{"formula": "monolayer α-In2Se3 (tetrahedral In down) on Au(100)", "xc": "ML-r2SCAN+rVV10", "unrelaxed work of separation [J/m²]": 0.57}
{"formula": "B-terminated rhenium diboride-type ReB2 (0001)/Pd (001) interface", "xc": "ML-r2SCAN+rVV10", "remark": "this method failed a lab check", "work of separation [J/m²]": 3.51}